orthorhombic Mg2InPN4 [Pmn21, no. 31], 300 K
functional: ML-r2SCAN meta-GGA
isotopically pure lattice thermal conductivity: 32.0 W/(m K)

trigonal In3AsP2 [P3, no. 143], 300 K
functional: ML-r2SCAN meta-GGA
isotopically pure lattice thermal conductivity: 30.8 W/(m K)

tetragonal potassium platinum hydride K3PtH5 [P4/mbm, no. 127], temperature: 300
functional: ML-r2SCAN meta-GGA
mean lattice thermal conductivity with one isotope of each element at 300 K by the Boltzmann equation in r2SCAN: 1.08 W/(m K)

Rb3Cu3P2 [R-3m], at 300 K
functional: ML-r²SCAN+rVV10
isotopically pure lattice thermal conductivity: 0.83 W/(m K)

rhombohedral cesium mercury antimonide Cs4HgSb2 [R-3m, no. 166], 300 K
functional: ML-r2SCAN meta-GGA
isotopically pure lattice thermal conductivity: 0.47 W/(m K)

cubic calcium yttrium sulfide CaY2S4 [Fd-3m, no. 227]
functional: ML-r²SCAN+rVV10
mean lattice thermal conductivity with one isotope of each element at 300 K by the Boltzmann equation in r2SCAN: 6.4 W/(m K)

MnHfSnO6 [P1], at 300 K
functional: ML-r²SCAN+U
isotopically pure lattice thermal conductivity: 11.9 W/(m K)

NaSbO3 [F-43m], temperature: 300
functional: ML-r2SCAN meta-GGA
mean lattice thermal conductivity with one isotope of each element at 300 K by the Boltzmann equation in r2SCAN: 5.7 W/(m K)

triclinic Ba10Ni5Se3S2O30 [P-1, no. 2], 300 K
functional: ML-r²SCAN+U
isotopically pure lattice thermal conductivity: 1.01 W/(m K)

triclinic ordered Mg0.875Cd0.125SnO3 [P-1, no. 2]
functional: ML-r²SCAN+rVV10
mean lattice thermal conductivity with one isotope of each element at 300 K by the Boltzmann equation in r2SCAN: 7.1 W/(m K)

tetragonal CaAlBS4 [I-4, no. 82]
functional: ML-r²SCAN+rVV10
mean lattice thermal conductivity with one isotope of each element at 300 K by the Boltzmann equation in r2SCAN: 1.73 W/(m K)

NdYBr3 [C2/m], at 300 K
functional: ML-r²SCAN+rVV10
isotopically pure lattice thermal conductivity: 2.71 W/(m K)

α-Bi(SeO3)Cl, 300 K
functional: ML-r2SCAN meta-GGA
isotopically pure lattice thermal conductivity: 0.94 W/(m K)

monoclinic FeBSe3 [Cc, no. 9]
functional: ML-r²SCAN+rVV10
mean lattice thermal conductivity with one isotope of each element at 300 K by the Boltzmann equation in r2SCAN: 7.5 W/(m K)

orthorhombic strontium manganese oxide SrMn2O4 [Pbcm, no. 57], temperature: 300
functional: ML-r2SCAN meta-GGA
mean lattice thermal conductivity with one isotope of each element at 300 K by the Boltzmann equation in r2SCAN: 6.8 W/(m K)

Al5Sb3Te3 [P2221], at 300 K
functional: ML-r²SCAN+rVV10
isotopically pure lattice thermal conductivity: 8.5 W/(m K)

orthorhombic RbBeAsO4 [Pna21, no. 33], 300 K
functional: ML-r2SCAN meta-GGA
isotopically pure lattice thermal conductivity: 1.62 W/(m K)

orthorhombic B2Si7C5N4F2 [Cmc21, no. 36], temperature: 300
functional: ML-r2SCAN meta-GGA
mean lattice thermal conductivity with one isotope of each element at 300 K by the Boltzmann equation in r2SCAN: 92 W/(m K)

cubic Au3Sn2Si3P6 [I-43m, no. 217], 300 K
functional: ML-r2SCAN meta-GGA
isotopically pure lattice thermal conductivity: 0.69 W/(m K)

tetragonal gallium trifluoride (GaF3) [P4/nmm, no. 129]
functional: ML-r2SCAN meta-GGA
mean lattice thermal conductivity with one isotope of each element at 300 K by the Boltzmann equation in r2SCAN: 3.3 W/(m K)

monoclinic gallium chromium oxide Ga2CrO6 [C2/c, no. 15], 300 K
functional: ML-r2SCAN meta-GGA
isotopically pure lattice thermal conductivity: 1.54 W/(m K)

tetragonal zinc gallium telluride (ZnGa2Te4) [I-4, no. 82], temperature: 300
functional: ML-r2SCAN meta-GGA
mean lattice thermal conductivity with one isotope of each element at 300 K by the Boltzmann equation in r2SCAN: 5.7 W/(m K)

monoclinic strontium orthogermanate (Sr2GeO4) [P21, no. 4], temperature: 300
functional: ML-r2SCAN meta-GGA
mean lattice thermal conductivity with one isotope of each element at 300 K by the Boltzmann equation in r2SCAN: 1.31 W/(m K)

La5Mg5Mn4O19 [P-1], at 300 K
functional: ML-r²SCAN+U
isotopically pure lattice thermal conductivity: 3.7 W/(m K)